Estimates, from a fitted model

# ML-estimated Debye temperature Θ_D [kelvins]; ML-estimated formation enthalpy [eV/atom]; ML-estimated bulk modulus [GPa]
Cr3Sn2 is 324 0.00 90
Nb0.8Mo0.2B2 is 839 -0.67 290
CuGe5Bi3Te9S2 is 181 -0.23 38
K3SrFe2P3 is 263 -0.64 31
GdRh0.28Ir0.72Ge is 269 -0.96 130
Sr8Ga20.49Si25.51 is 363 -0.26 71
Mn3Al9Ge is 519 -0.24 110
NbCr0.9Pd0.1P is 486 -0.77 200
LuCu4Sb is 266 -0.33 100
CaCdAsF is 301 -1.92 62
MoAs0.02P1.98 is 645 -0.54 220
GdIr is 206 -0.70 120
Nb4Co7Si0.12Ge5.88 is 421 -0.42 200
Al2SiW5 is 401 -0.18 260
Pr2FeSi2 is 303 -0.68 80
HoIn2Sn is 199 -0.50 59
BaAg3 is 164 -0.17 41
Sr2Se3 is 222 -1.78 41
Ni2TeO is 248 -0.61 90
Tm1.16La2In1.84 is 182 -0.51 51
N2ErCo is 427 -1.01 180
PrLiAs2 is 294 -1.13 65
Ta5B1.8As1.2 is 389 -0.66 250
TeP2 is 237 -0.05 27